Task: estimate the ML-r²SCAN+U result for FrGdMo$_{2}$O$_{8}$ (P2/c).
Answer: effective mass of holes 5.2 mₑ